Surrogate-model predictions

Within estimated r2SCAN+rVV10, the Fm3̄m LuS(100)/P6̄m2 GaSe(0001) interface (remark: this method failed a lab check: work of separation) is found to have a work of separation of 0.51 J/m².

the Pnma TiSi(210)/P4₂/mcm AgTaF₆(001) interface was studied in estimated r2SCAN+rVV10 (remark: this method failed a lab check: work of separation), where its work of separation equals 1.1 J/m².

I41md TaP(001) on Cmce Ta3I7(001) was studied in estimated r2SCAN+rVV10 (remark: this method failed a lab check: work of separation), where its work of separation equals 1.14 J/m².

the Pnma NiGe(001)/Fm3̄m PbTe(100) interface was studied in estimated r2SCAN+rVV10 (remark: this method failed a lab check: work of separation), where its work of separation equals 0.94 J/m².

Within estimated r2SCAN+rVV10, Fd-3m Pd13Te3(111) on F-43m InAs(111)A (remark: this method failed a lab check: work of separation) is found to have a work of separation of 2.44 J/m².

the Fm3̄m LaS(100)/P4/mmm MnPd(101) interface was studied in estimated r2SCAN+rVV10, where its work of separation equals 1.86 J/m².

P4/mmm MnPt(101) on C2/c Ta2O5(100) was studied in estimated r2SCAN+rVV10 (remark: this method failed a lab check: work of separation), where its work of separation equals 1.25 J/m².

the Fm3̄m Ir(110)/P4₂/mnm Ti₂N(210) interface was studied in estimated r2SCAN+rVV10, where its work of separation equals 5.31 J/m².

Within estimated r2SCAN+rVV10, the R3̄m RbHoS₂(112̄0)/Fd3̄m Si(100) interface is found to have a work of separation of 1.1 J/m².

Im-3m Cr(100) on P63/mmc Sc2O2S(0001) was studied in estimated r2SCAN+rVV10 (remark: this method failed a lab check: work of separation), where its work of separation equals 1.82 J/m².

Within estimated r2SCAN+rVV10, the P6₃/mcm Ti₅Si₃(101̄0)/I4₁/a BaMoO₄(112) interface (remark: this method failed a lab check: work of separation) is found to have a work of separation of 2.02 J/m².

the Pa3̄ PdAs₂(111)/R3̄m Bi₂GeTe₄(0001) interface was studied in estimated r2SCAN+rVV10 (remark: this method failed a lab check: work of separation), where its work of separation equals 0.81 J/m².

the Pm3̄m TiRu(110)/Pnma YF₃(010) interface was studied in estimated r2SCAN+rVV10 (remark: this method failed a lab check: work of separation), where its work of separation equals 1.17 J/m².

Within estimated r2SCAN+rVV10, the Pnma TiB(001)/I4/mmm Nd₂O₂Te(103) interface (remark: this method failed a lab check: work of separation) is found to have a work of separation of 1.83 J/m².

the Pnnm Zr₂Se(010)/I4/mcm CoSn₂(100) interface was studied in estimated r2SCAN+rVV10, where its work of separation equals 2.28 J/m².

the I4/mcm Zr₂Si(001)/Fm3̄m Co₂MnAl(110) interface was studied in estimated r2SCAN+rVV10, where its work of separation equals 3.76 J/m².

the Pm3̄m LiTl(110)/R3̄c Al₂O₃(0001) interface was studied in estimated r2SCAN+rVV10 (remark: this method failed a lab check: work of separation), where its work of separation equals 1.59 J/m².

Within estimated r2SCAN+rVV10, the Pnma NiSi(001)/R3̄m MgAl₂Se₄(0001) interface (remark: this method failed a lab check: work of separation) is found to have a work of separation of 0.34 J/m².

the Cmcm InVO₄(010)/Fm3̄m K₂PtCl₆(111) interface was studied in estimated r2SCAN+rVV10, where its work of separation equals 0.42 J/m².

P63/mmc NbSe2(0001) on P-6m2 TaN(11-20) was studied in estimated r2SCAN+rVV10, where its work of separation equals 1.97 J/m².

I4/mcm Hf2Ge(112) on P-31m Ta2N(0001) was studied in estimated r2SCAN+rVV10, where its work of separation equals 4.64 J/m².

the P4/mmm PdHg(101)/P4₂/n Ag₄SiO₄(101) interface was studied in estimated r2SCAN+rVV10 (remark: this method failed a lab check: work of separation), where its work of separation equals 1.41 J/m².

the P6/mmm AlB₂(101̄1)/P2₁/m ZrTe₃(001) interface was studied in estimated r2SCAN+rVV10, where its work of separation equals 0.6 J/m².

the F4̄3m InSb(100)/Pnma YF₃(010) interface was studied in estimated r2SCAN+rVV10, where its work of separation equals 0.27 J/m².

Within estimated r2SCAN+rVV10, Im-3m Ra(110) on I4/mcm Ba3SiO5(112) (remark: this method failed a lab check: work of separation) is found to have a work of separation of 0.58 J/m².

the Pnma TiB(001)/P4̄m2 InGaAs₂(100) [zincblende (110)] interface was studied in estimated r2SCAN+rVV10 (remark: this method failed a lab check: work of separation), where its work of separation equals 2.3 J/m².

the P3̄m1 Ta₂C(011̄1)/P4₂/mnm MgH₂(101) interface was studied in estimated r2SCAN+rVV10 (remark: this method failed a lab check: work of separation), where its work of separation equals 2.11 J/m².

Within estimated r2SCAN+rVV10, the Pnma PdGe(011)/I4/mmm MoSi₂(101) interface is found to have a work of separation of 2.27 J/m².

the Pm3̄m Ca₃SnO(110)/Imma BaPbO₃(121) interface was studied in estimated r2SCAN+rVV10, where its work of separation equals 2.52 J/m².

the I4̄2m Cu₂ZnGeS₄(110)/Fd3̄m Y₂Ti₂O₇(100) interface was studied in estimated r2SCAN+rVV10, where its work of separation equals 0.71 J/m².

the F4̄3m ZnSe(100)/Fm3̄m MgS(100) interface was studied in estimated r2SCAN+rVV10, where its work of separation equals 0.4 J/m².

Within estimated r2SCAN+rVV10, the Pm3̄m VRh₃(110)/P4₂/mnm ZnF₂(100) interface (remark: this method failed a lab check: work of separation) is found to have a work of separation of 1.56 J/m².